These calculated values have been blurred a little, so none is exact

monoclinic hafnium oxide (P21/c, no. 14), complex formed by an interstitial Li atom and Lu on the Hf site / approximate DFT-HSE06 (remark: some electrons of Lu_Hf–Li_i(-2) may be the host's own; some electrons of Li_i(-1) may be the host's own) / complex binding energy (isolated defects minus complex) for Lu_{Hf}^- + Li_{i}^- → (Lu_{Hf}-Li_{i})^2-: -0.14 eV